To the reader: each result here is what a machine-learned model estimates the named functional would give, not a calculation or measurement. Some random noise has been added.

The estimated r2SCAN prediction for the segregation energy (minimum dopant energy over interface sites minus its energy within the semiconductor) of substitutional Te on the Si site at the plane of contact between amorphous HfO1.22N0.52 and SiGe(001) (remark: an idealized interface; a learned potential made the glass) is -1.21 eV.
As for an interface between Sb (arsenic type) and Si(111) containing the B interstitial (remark: an idealized interface), the segregation energy per dopant atom with estimated r2SCAN comes out at -2.65 eV.
For the pairwise binding energy of a complex of Nb at an interstitial site and substitutional La on the In site at nearest-neighbour separation in InGaZnO4 (remark: all defects neutral), estimated HSE06 yields 0.4 eV.
In the case of tetragonal SrTiO3 containing the B_Ti substitutional defect and an interstitial Na atom as nearest neighbours, the pair binding strength (energy by which the neutral pair lies below its separate neutral constituents) from estimated HSE06 is about 4.11 eV.
The estimated HSE06 functional places the defect-pair binding energy (all species neutral, positive for attraction) for one Zn atom in an interstitial position and interstitial Zn in adjacent positions in the SiGe (F-43m) lattice at 1.04 eV.
The estimated HSE06 result for the defect-defect binding energy of a single Nb atom replacing Ge as a nearest neighbour of a single Cd atom replacing Si in SiGe (F-43m) (remark: all defects neutral) is about 1.1 eV.
Estimated binding energy (cost of moving the two defects far apart, all species neutral) for one B atom adsorbed on the sheet immediately neighbouring an adsorbed Fe atom in monolayer MoTe2 (estimated HSE06): -0.1 eV.
